Surrogate-model predictions

Formula & Symmetry & System & Method & Remark & Result \\
\hline
zinc-blende GaP & F-43m & Li-on-Ga substitution and an interstitial Li atom side by side & ML-HSE06 & shallow levels aren't counted & depth of the 0/-1 level below the CBM 2.1 eV \\
4H-SiC & P63mc & vacancy on the silicon site beside indium in place of one carbon atom & surrogate HSE06 & - & pair binding energy for a Fermi level at mid-gap 4.56 eV \\
crystalline InGaZnO4, with Ga and Zn ordered in rows & - & nearest-neighbor pair of yttrium in place of one gallium atom and cadmium replacing a gallium atom & estimated HSE06 & - & binding energy (positive if they attract) (Cd_Ga(0) + Y_Ga(0) → Cd_Ga–Y_Ga(0)) 0.12 eV \\
c-In2O3 & - & nearest-neighbor pair of a Zr atom occupying an In site and Se substituting for O & ML-predicted HSE06 & - & binding energy for all-neutral constituents -0.14 eV \\
α-Al2O3 & - & nearest-neighbor pair of Ti in place of one Al atom and a B_Al substitution & ML-predicted HSE06 & - & complex binding energy, B_Al(-2) + Ti_Al(-1) → B_Al–Ti_Al(-3) 0.2 eV \\
zinc-blende InP & F-43m & molybdenum substituting for indium next to tantalum substituting for indium & estimated HSE06 & - & binding energy when E_F lies at the valence band's top -1.16 eV \\
rhombohedral LiTaO3 & - & Sn(i) in charge state +4 & ML-predicted HSE06 & - & migration barrier 3.06 eV \\
wurtzite GaN & - & Si on N's site next to interstitial Cu & ML-predicted HSE06 & shallow levels aren't counted & +4/+3 charge-state transition energy above the VBM 0.03 eV \\
rutile SnO2 & - & nearest-neighbor pair of P on the Sn site and a Mg atom occupying a Sn site & surrogate HSE06 & shallow levels aren't counted & transition level below conduction band (+1/0) 2.04 eV \\
monoclinic HfO2 & - & O_i defect paired with the Li_i defect at nearest-neighbour distance & ML-predicted HSE06 & shallow levels aren't counted & +2/+1 level, VBM-referenced 0.6 eV \\
HfSiO4 & I41/amd & complex of gallium substituting for silicon and phosphorus in place of one hafnium atom & ML-HSE06 & shallow levels aren't counted & thermodynamic charge transition level (0/-2) from the valence band 4.91 eV \\
alpha-quartz GeO2 & P3121 & complex of P occupying one Ge site and a single Ag atom replacing Ge at nearest-neighbour separation & ML-predicted HSE06 & - & equilibrium binding energy at the host's own trapped hole's level 0.12 eV \\